Estimated by a model fitted to DFT

Formula, Method, Remark, Work of separation [J/m²]
CoSn₂ (100) grown on SnS₂ (0001), ML-estimated r²SCAN+rVV10, this method failed a lab check: work of separation, 0.44
Cu (100) grown on Ag₂BaSnSe₄ (001), ML-estimated r²SCAN+rVV10, this method failed a lab check: work of separation, 1.44
Yb (111) grown on TiIr₃ (100), ML-estimated r²SCAN+rVV10, -, 3.32
Fd-3m LaRh2(110) on P63/mcm Hf5Ge3(10-10), ML-estimated r²SCAN+rVV10, -, 4.82
Cr₅B₃ (101) grown on LiCoO₂ (101̄4), ML-estimated r²SCAN+rVV10, this method failed a lab check: work of separation, 3.1
NbRh₃ (100) grown on KTaO₃ (100), ML-estimated r²SCAN+rVV10, this method failed a lab check: work of separation, 1.02
Mo₃B₂ (100) grown on FeGa₃ (001), ML-estimated r²SCAN+rVV10, this method failed a lab check: work of separation, 4.26
YMg (110) grown on Mo₂C (010), ML-estimated r²SCAN+rVV10, -, 3.61
Ni (111) on a C49-type TiSi₂ (010) substrate, ML-estimated r²SCAN+rVV10, "this method has passed no lab check, and failed one on pairs that react", 4.3
KI (110) grown on tetragonal ZrO₂ (100), ML-estimated r²SCAN+rVV10, -, 0.46
Mo₂GaC (101̄2) grown on NbSe₂ (0001), ML-estimated r²SCAN+rVV10, -, 1.57
HfIr₃ (100) grown on LiCoO₂ (101̄4), ML-estimated r²SCAN+rVV10, this method failed a lab check: work of separation, 3.64
Fm-3m Ir(111) on Pm-3m NbRh3(111), ML-estimated r²SCAN+rVV10, -, 5.82
Ti₃InN (111) grown on Ba₃As₂O₈ (0001), ML-estimated r²SCAN+rVV10, this method failed a lab check: work of separation, 1.04
Co₂Si (001) grown on BaCl₂ (100), ML-estimated r²SCAN+rVV10, this method failed a lab check: work of separation, 0.72
Fd-3m SrPd2(111) on Fd-3m LaRu2(111), ML-estimated r²SCAN+rVV10, -, 2.65
NbTe₄ (100) grown on LuTaO₄ (111̄), ML-estimated r²SCAN+rVV10, this method failed a lab check: work of separation, 0.36
Pd₇Se₄ (010) grown on Nb₃Si (100), ML-estimated r²SCAN+rVV10, -, 4.05
CaNb₂O₄ (100) grown on FeSe₂ (101), ML-estimated r²SCAN+rVV10, -, 1.22
LaGa₂ (101̄1) grown on WSi₂ (101), ML-estimated r²SCAN+rVV10, -, 2.2
La (001) on a B-terminated NbB₂ (0001) substrate, ML-estimated r²SCAN+rVV10, "this method has passed no lab check, and failed one on pairs that react", 3.96
TaS₂ (0001) grown on Nd (0001), ML-estimated r²SCAN+rVV10, -, 2.55
TaB₂ (101̄2) grown on GaSb (110), ML-estimated r²SCAN+rVV10, this method failed a lab check: work of separation, 1.81
HfSi₂ (010) grown on NbGa₃ (101), ML-estimated r²SCAN+rVV10, -, 3.08
Ge (111) grown on tetragonal HfO₂ (100), ML-estimated r²SCAN+rVV10, -, 1.01
HfRu (110) grown on OsSb₂ (010), ML-estimated r²SCAN+rVV10, this method failed a lab check: work of separation, 2.52
ScPt₃ (110) grown on Fe₂B (101), ML-estimated r²SCAN+rVV10, -, 4.11
Pm-3m Ni3Si(100) on R-3m NaTmS2(10-14), ML-estimated r²SCAN+rVV10, this method failed a lab check: work of separation, 2.01
SrHBr (001) grown on ZnWO₄ (010), ML-estimated r²SCAN+rVV10, -, 0.31
Al (001) on an YF₃ (111) substrate, ML-estimated r²SCAN+rVV10, this method failed a lab check: a work of adhesion's change between two substrates, 0.45
TiSi₂ (001) [Fddd] grown on YB₆ (110), ML-estimated r²SCAN+rVV10, -, 2.98
CsH (110) grown on CuAlSe₂ (110), ML-estimated r²SCAN+rVV10, -, 0.59